Surrogate-model predictions for materials that may not exist (not first-principles results)

CoTi₂WN₅ (011) (Pmmn) was studied in an ML model of the study of adsorption in HSE06 (starting from r2SCAN's structures), where its adsorption energy of O by HSE06 equals 0.44 eV.
ScZrSi₂ (110) (C2/c) was studied in ML-r2SCAN, where its surface energy equals 1.54 J/m2.
A Br-for-Se substitution in ordered Mg₀.₅Hg₀.₅Se (P3m1) (in the growth that favours it most) was studied in ML-r2SCAN+rVV10 with HSE06 band edges (remark: further charges may be stable), where its formation energy with Fermi level in mid gap equals 0.07 eV.
a-(Y₂O₃)₀.₆₈(Ta₂O₅)₀.₂₄(Al₂O₃)₀.₀₈ was studied in ML-r2SCAN+rVV10 (remark: a learned potential made the glass), where its formation energy equals -3.63 eV/atom.